# Surrogate-model predictions

In3Ge4 in C2/m, (001)-oriented surface; ML-r²SCAN; specific surface energy: 0.53 J m-2
amorphous Ta51La49 oxide; ML-r²SCAN with HSE06's shift (remark: a learned potential made the glass; this method failed a lab check); estimated optical band gap Eg from the Tauc plot: 5.08 eV
CsLa5Ni12Ge12 in P4/mmm; ML-r²SCAN (remark: without LO-TO splitting); highest Γ-point phonon frequency: 271 1/cm
HfLaGa2 in I4_1md; ML-r²SCAN; estimated energy gap: 0.00 eV
ThGa4Ge in P222_1; ML-r²SCAN; estimated energy gap: 0.00 eV
Nd3AlN in Pm-3m, (100) surface; ML-r²SCAN; specific surface energy: 1.00 J m-2
ScFe4Au in F-43m, migration of the Fe vacancy, path: the easiest; ML-r²SCAN on a learned potential's paths; migration energy: 0.77 eV
Ba2VO3 in Immm, (001)-oriented surface; ML-RPBE; RPBE Ead(CH3): 0.86 eV
Ni2Si on AlGaN2(000-1); ML-r²SCAN; interface energy E_int: 2.22 J m-2
La5BOs4 in P4/m; ML-PBEsol; B0: 91 GPa
Fdd2 Y3Ge5(001)/Fm-3m MgS(100); ML-r²SCAN+rVV10 (remark: this method failed a lab check); ideal work of separation: 0.60 J m-2
MgCrCuNiO6 in P2; ML-r²SCAN+U, with HSE06's ε∞; static εr: 16.6
amorphous Se-S-As-Ge (22 at.% S, 12 at.% As and 8 at.% Ge, balance Se); ML-r²SCAN+D3 (remark: a learned potential made the glass); per-atom formation energy: -0.02 eV atom⁻¹
BeVFeNi in C2; ML-r²SCAN; estimated energy gap: 0.00 eV
Zr3Si2 on AlGaN2(000-1); ML-r²SCAN with HSE06 band edges (remark: this method failed a lab check); n-type Schottky barrier height: 1.74 eV
Eu6NpO12 in R-3, neutral Np vacancy, μ_Np at the Np-rich limit; ML-r²SCAN; E_form: 13.35 eV